compound & symmetry & theory & largest local spin moment inside an integration sphere [μB] \\
\hline
FeCoIrPt & P4/mmm & ML-r²SCAN & 3.2 \\